Surrogate-model predictions

Calculations on an Im-3m Na(100)/Pm-3m Ba3SnO(100) junction with ML-predicted r2SCAN+rVV10 yield a work of separation of 0.73 J/m².

Calculations on P63/mmc Ru(0001) on Pnma TaVO5(101) with ML-predicted r2SCAN+rVV10 (remark: this method failed a lab check: work of separation) yield a work of separation of 1.02 J/m².

Calculations on a Fm-3m Ca(100)/R-3m NaInS2(10-14) junction with ML-predicted r2SCAN+rVV10 (remark: this method failed a lab check: work of separation) yield a work of separation of 2.34 J/m².

With ML-predicted r2SCAN+rVV10, we obtain for a P-3m1 ZrS2(0001)/R-3m YOF(0001) junction a work of separation of 0.38 J/m².

Calculations on P63/mmc Ti3SiC2(0001) on Fm-3m ScSb(100) with ML-predicted r2SCAN+rVV10 yield a work of separation of 2.75 J/m².

With ML-predicted r2SCAN+rVV10, we obtain for Pm-3m TbZn(110) on Fm-3m Co(110) a work of separation of 3.69 J/m².

With ML-predicted r2SCAN+rVV10, we obtain for Pm-3m TmTl(100) on Fm-3m TaC(100) a work of separation of 2.66 J/m².

Calculations on a Fm-3m Pt(111)/R-3 ZnPdF6(01-12) junction with ML-predicted r2SCAN+rVV10 (remark: this method failed a lab check: work of separation) yield a work of separation of 1.01 J/m².

Calculations on a Pnma Ir2Si(100)/Pnma ZrPtGe(100) junction with ML-predicted r2SCAN+rVV10 yield a work of separation of 5.88 J/m².

Calculations on Pm-3m ScRh3(100) on F-43m ZrCoBi(100) with ML-predicted r2SCAN+rVV10 (remark: this method failed a lab check: work of separation) yield a work of separation of 3.72 J/m².

Calculations on Fm-3m Li2O(111) on Fd-3m Ge(110) with ML-predicted r2SCAN+rVV10 yield a work of separation of 0.35 J/m².

With ML-predicted r2SCAN+rVV10, we obtain for a Fm-3m Co2MnSn(111)/Cmcm BaPd(010) junction a work of separation of 1.96 J/m².